ML estimates for known or invented materials (not calculations).

[ML-r2SCAN+U] Cr2PO4Cl in P21/c, #14: longitudinal sound velocity vL = 5.97 km s⁻¹
[ML-r2SCAN] PtLa2Sr in R3m, #160: longitudinal sound velocity vL = 2.45 km s⁻¹
[ML-r2SCAN] Au14Pt7Ga7Sc5Zr3 in P4/mmm, #123: longitudinal sound velocity vL = 3.89 km s⁻¹
[ML-r2SCAN] Sc3Ir2Al4 in P-6: longitudinal sound velocity vL = 5.39 km s⁻¹
[ML-r2SCAN] Au3CuHf2 in P4/nmm, #129: longitudinal sound velocity vL = 3.79 km s⁻¹
[ML-r2SCAN] Cu2PdSc2 in P4/mbm, #127: longitudinal sound velocity vL = 4.81 km s⁻¹
[ML-r2SCAN] Y3Co5 in I4/mcm, #140: longitudinal sound velocity vL = 4.58 km s⁻¹
[ML-r2SCAN] NiCoSi in Pnma, #62: longitudinal sound velocity vL = 6.63 km s⁻¹